ML-r2SCAN+rVV10 gives Au (111)/MgS (100) (remark: this method failed a lab check) a work of separation of 0.74 J/m².

ML-r2SCAN meta-GGA predicts that amorphous Hf₀.₇₃B₀.₁₆Si₀.₁₁O₁.₉₂ (remark: a learned potential made the glass) has a static dielectric constant of 14.4.

ML-r2SCAN with HSE06's shift gives amorphous Zn51Co21In15Ga13 oxide (remark: a learned potential made the glass; this method failed a lab check) an estimated Tauc gap of 2.61 eV.

ML-r2SCAN meta-GGA gives Rh₅Zn₂Al [I4/mmm] an estimated band gap of 0.00 eV.

an ML model of the study of adsorption in HSE06 (starting from r2SCAN's structures) predicts that the (110) surface of Ta7Zn6 [P-1] has an adsorption energy of O by HSE06 of -2.52 eV.

ML-r2SCAN+rVV10 predicts that ThN (111)/Ti₂AlN (0001) (remark: this method failed a lab check) has a work of separation of 3.80 J/m².

ML-r2SCAN meta-GGA predicts that an isolated Mn impurity in technetium [P4₁32] has a heat of solution from its element of -0.16 eV.

ML-r2SCAN meta-GGA predicts that potassium yttrium tungstate [P2₁] has a hole mass of 5.7 m_e.